Estimates, from a fitted model

Each compound, then its ML-estimated direct gap E_g^d [electronvolts]
Si$_{0.9}$Sn$_{0.1}$ = 1.42
Al$_{0.21}$Ga$_{1.79}$O$_3$ = 5.30
RbZnAsS$_4$ = 3.11
LiBiI$_4$ = 2.20
Cs$_2$AgBiBr$_{0.8}$I$_{5.2}$ = 2.03
Cd$_{0.9}$Ba$_{0.1}$O = 2.09
Cs$_2$Gd$_2$Sb$_2$Se$_9$ = 1.86
(TaH3NH3)3Bi2I9 = 1.83
Al1.02In1.96Ga1.02P0.2As3.8 = 1.39
Al0.1Ga1.9O3 = 5.23